The room-temperature ML-estimated formation enthalpy of K6Ba3Th3Te2F20 comes to -3.56 eV per atom.